Machine-learning estimates for possibly hypothetical materials (not first-principles results):

ML-DFT (r2SCAN) gives Ga$_4$HfO$_8$ (space group #12) a mean κ$_{lat}$ at 300 K with no phonon–isotope scattering (r2SCAN phonon BTE) of 11 W/m-K.
ML-r2SCAN+rVV10 gives MgGeAsP (space group #9) (temperature: 300) a mean κ$_{lat}$ at 300 K with no phonon–isotope scattering (r2SCAN phonon BTE) of 16 W/m-K.
ML-DFT (r2SCAN) predicts that LaCdPO (space group #166) has a mean κ$_{lat}$ at 300 K with no phonon–isotope scattering (r2SCAN phonon BTE) of 6 W/m-K.
ML-r2SCAN+rVV10 predicts that Y$_2$MnTe$_4$ (space group #166) (at T = 300 K) has a lattice thermal conductivity without isotope scattering of 2.5 W/m-K.
ML-r2SCAN+rVV10 gives RbICl2 (space group P-1) (at 300 K) a lattice thermal conductivity without isotope scattering of 0.6 W/m-K.
ML-r2SCAN+U gives K$_3$GaCo$_8$F$_{28}$ (space group #49) (at T = 300 K) a lattice thermal conductivity without isotope scattering of 1.3 W/m-K.
ML-DFT (r2SCAN) predicts that CaHgO$_2$ (space group #166) has a mean κ$_{lat}$ at 300 K with no phonon–isotope scattering (r2SCAN phonon BTE) of 17 W/m-K.
ML-DFT (r2SCAN) predicts that MgZn$_3$S$_4$ (space group #166) (at T = 300 K) has a lattice thermal conductivity without isotope scattering of 4 W/m-K.
ML-DFT (r2SCAN) predicts that SrAs$_4$ (space group #92) has a mean κ$_{lat}$ at 300 K with no phonon–isotope scattering (r2SCAN phonon BTE) of 0.8 W/m-K.
ML-r2SCAN+rVV10 gives Ag2CdSiS4 (space group I-42m) (at 300 K) a lattice thermal conductivity without isotope scattering of 0.7 W/m-K.
ML-DFT (r2SCAN) gives Yb$_2$TeO$_6$ (space group #150) (at T = 300 K) a lattice thermal conductivity without isotope scattering of 5 W/m-K.
ML-DFT (r2SCAN) predicts that CaPtO$_2$ (space group #20) (at T = 300 K) has a lattice thermal conductivity without isotope scattering of 9 W/m-K.
ML-r2SCAN+rVV10 predicts that CdBeTe$_2$ (space group #33) (at T = 300 K) has a lattice thermal conductivity without isotope scattering of 6 W/m-K.
ML-DFT (r2SCAN) predicts that MgSiB$_2$As$_4$ (space group #82) (temperature: 300) has a mean κ$_{lat}$ at 300 K with no phonon–isotope scattering (r2SCAN phonon BTE) of 36 W/m-K.
ML-DFT (r2SCAN) predicts that YTaN$_2$ (space group #160) has a mean κ$_{lat}$ at 300 K with no phonon–isotope scattering (r2SCAN phonon BTE) of 70 W/m-K.
ML-r2SCAN+rVV10 gives RbAsTeS$_2$ (space group #71) (at T = 300 K) a lattice thermal conductivity without isotope scattering of 0.6 W/m-K.
ML-r2SCAN+U gives MoFeMn2O6 (space group P2_1/m, monoclinic) (300 K) a lattice thermal conductivity without isotope scattering of 3.2 W/m-K.
ML-DFT (r2SCAN) gives LuNbTl2SeO6 (space group P63mc) (at 300 K) a lattice thermal conductivity without isotope scattering of 0.9 W/m-K.
ML-DFT (r2SCAN) predicts that CaPbO$_2$ (space group #186) (temperature: 300) has a mean κ$_{lat}$ at 300 K with no phonon–isotope scattering (r2SCAN phonon BTE) of 6 W/m-K.
ML-DFT (r2SCAN) gives NaBeTaO$_4$ (space group #62) (temperature: 300) a mean κ$_{lat}$ at 300 K with no phonon–isotope scattering (r2SCAN phonon BTE) of 7 W/m-K.
ML-r2SCAN+rVV10 gives Sr4Sn2Te3Se4S (space group I-42d) (at 300 K) a lattice thermal conductivity without isotope scattering of 0.5 W/m-K.
ML-r2SCAN+rVV10 predicts that Ca$_2$SnS$_4$ (space group #2) (temperature: 300) has a mean κ$_{lat}$ at 300 K with no phonon–isotope scattering (r2SCAN phonon BTE) of 2.5 W/m-K.
ML-DFT (r2SCAN) gives La$_4$NS$_3$Br$_3$ (space group #186) (at T = 300 K) a lattice thermal conductivity without isotope scattering of 0.7 W/m-K.
ML-DFT (r2SCAN) predicts that MgHgSeS (space group #2) (temperature: 300) has a mean κ$_{lat}$ at 300 K with no phonon–isotope scattering (r2SCAN phonon BTE) of 1.0 W/m-K.
ML-r2SCAN+U+rVV10 gives BaMn$_8$Ag$_{14}$Sn$_7$Cl$_{46}$ (space group #42) (at T = 300 K) a lattice thermal conductivity without isotope scattering of 0.4 W/m-K.
ML-r2SCAN+rVV10 predicts that CsTbSiS$_4$ (space group #19) (temperature: 300) has a mean κ$_{lat}$ at 300 K with no phonon–isotope scattering (r2SCAN phonon BTE) of 1.0 W/m-K.
ML-DFT (r2SCAN) predicts that dilithium peroxide (space group #189) has a mean κ$_{lat}$ at 300 K with no phonon–isotope scattering (r2SCAN phonon BTE) of 7 W/m-K.
ML-DFT (r2SCAN) gives Sr$_4$Zr$_3$ZnPd$_3$O$_{17}$ (space group #12) (temperature: 300) a mean κ$_{lat}$ at 300 K with no phonon–isotope scattering (r2SCAN phonon BTE) of 4 W/m-K.
ML-DFT (r2SCAN) predicts that Sr2ScAl3S8 (space group Cmc21) (at 300 K) has a lattice thermal conductivity without isotope scattering of 1.7 W/m-K.
ML-DFT (r2SCAN) predicts that SrHg3Ti4O12 (space group R3) has a mean κ$_{lat}$ at 300 K with no phonon–isotope scattering (r2SCAN phonon BTE) of 2.0 W/m-K.
ML-r2SCAN+rVV10 gives In$_4$Se$_3$S (space group #8) (temperature: 300) a mean κ$_{lat}$ at 300 K with no phonon–isotope scattering (r2SCAN phonon BTE) of 6 W/m-K.
ML-r2SCAN+rVV10 gives BaPb$_2$Hf$_2$S$_7$ (space group #36) (at T = 300 K) a lattice thermal conductivity without isotope scattering of 0.9 W/m-K.